Estimated by a model fitted to DFT

When Nb(110) bonded to SrMoO4(001) (scheelite type) is calculated with estimated r²SCAN+rVV10 (remark: this method failed a lab check: a work of adhesion's change between two substrates), the interface separation energy is 1.88 J m⁻².
When β′-NbRu(110) on a cubic ScPdSb(100) substrate is calculated with estimated r²SCAN+rVV10 (remark: this method failed a lab check: work of separation), the work of separation per unit area is 2.75 J m⁻².
We ran estimated r²SCAN+rVV10 on cubic RbCl(110) on a perovskite NdScO3(100) substrate and found that its work of separation per unit area is 0.55 J m⁻².
We ran estimated r²SCAN+rVV10 on hexagonal AuSn(10-11) on a tetragonal V5Si3(110) substrate and found that its work of separation per unit area is 2.84 J m⁻².
When orthorhombic Y3Ge5(001) on a rhombohedral Cs2O(10-14) substrate is calculated with estimated r²SCAN+rVV10 (remark: this method failed a lab check: work of separation), the work of separation per unit area is 0.86 J m⁻².
We ran estimated r²SCAN+rVV10 on hexagonal LiPd(10-10) on a chalcopyrite CaGeN2(001) substrate (remark: this method failed a lab check: work of separation) and found that its work of separation per unit area is 2.1 J m⁻².
We ran estimated r²SCAN+rVV10 on F-43m DyNiSb(100) on Fm-3m SnTe(100) and found that its work of separation per unit area is 1.54 J m⁻².
When rutile IrO2(110) on a cubic Mo3Ge(100) substrate is calculated with estimated r²SCAN+rVV10, the work of separation per unit area is 3.63 J m⁻².